Machine-learning estimates, not calculations

compound, functional, remark, work of separation [J/m²]
Cr3C2(001)/AlP(110), estimated r²SCAN+rVV10, this method failed a lab check: work of separation, 2.84
HfH2(112)/SrY2O4(001), estimated r²SCAN+rVV10, this method failed a lab check: work of separation, 1.65
Cu(111) in contact with La-terminated X1 oxyorthosilicate-structured La2SiO5(010), estimated r²SCAN+rVV10, this method failed a lab check: a work of adhesion's change between two substrates, 0.95
Pm-3m Ti3InN(100) on R-3m Ti8C5(01-12), estimated r²SCAN+rVV10, -, 4.74
Nb3B2(100)/SrNiF6(11-20), estimated r²SCAN+rVV10, this method failed a lab check: work of separation, 4.59
I4/m Hf5Te4(110) on P42/mnm TaO2(101), estimated r²SCAN+rVV10, -, 1.24
Cs(100)/CaPtO3(011), estimated r²SCAN+rVV10, this method failed a lab check: work of separation, 1.9
InGaAs2(100) [zincblende (110)]/As2S3(010), estimated r²SCAN+rVV10, -, 0.37
Cmcm TiSi2(021) on R-3m RbYS2(11-20), estimated r²SCAN+rVV10, this method failed a lab check: work of separation, 0.91
PrH2(111)/SnF3(111), estimated r²SCAN+rVV10, this method failed a lab check: work of separation, 1.35
Ru(0001)/Nb4N5(001), estimated r²SCAN+rVV10, -, 2.91
Cd(0001) in contact with rock salt-structured LiF(110), estimated r²SCAN+rVV10, this method failed a lab check: a work of adhesion's change between two substrates, 0.41
I4/mcm CuAl2(101) on P4/mbm V3B2(110), estimated r²SCAN+rVV10, -, 4.04
TaC(100)/ThTe(100), estimated r²SCAN+rVV10, -, 2.76
P4/nmm TaMoN(001) on P4/nmm LaOCl(001), estimated r²SCAN+rVV10, this method failed a lab check: work of separation, 0.53
ScAl3(110)/CoGa(110), estimated r²SCAN+rVV10, -, 3.3
SrGa4(103)/Ni3Sn4(001), estimated r²SCAN+rVV10, -, 1.56
LaBi(100)/RuSi(100), estimated r²SCAN+rVV10, this method failed a lab check: work of separation, 2.23
W2B(101)/Mo5Si3(101), estimated r²SCAN+rVV10, -, 4.89
K(110) in contact with β-NaFeO2-structured LiGaO2(100), estimated r²SCAN+rVV10, this method failed a lab check: a work of adhesion's change between two substrates, 1.14
CoSi2(110)/Ag(111), estimated r²SCAN+rVV10, -, 2.36
Nb(110) in contact with C49-structured HfSi2(101), estimated r²SCAN+rVV10, "this method has passed no lab check, and failed one on pairs that react", 3.86
Pm-3m Na3OCl(100) on F-43m CdTe(110), estimated r²SCAN+rVV10, -, 0.78
NbC(100)/K2HgO2(001), estimated r²SCAN+rVV10, this method failed a lab check: work of separation, 0.45
Cu(110)/Si3Ge(112) [diamond structure (110)], estimated r²SCAN+rVV10, this method failed a lab check: work of separation, 2.77
Na2HgO2(001)/Ba2PCl(10-14), estimated r²SCAN+rVV10, -, 0.58
I4/mcm Mo5Si3(100) on P63/mmc Zn(10-10), estimated r²SCAN+rVV10, -, 3.26
Li(110) on Ti-ended CaTiO3(010) (orthorhombic perovskite structure), estimated r²SCAN+rVV10, this method failed a lab check: a work of adhesion's change between two substrates, 1.91
LaRu2(110)/RuAl(110), estimated r²SCAN+rVV10, -, 3.88
CuAlS2(101)/RuP2(010), estimated r²SCAN+rVV10, -, 0.99
Rh2P(100)/TiTe2(0001), estimated r²SCAN+rVV10, -, 1.99
Zr2InN(0001)/BaMoO3(100), estimated r²SCAN+rVV10, -, 3.62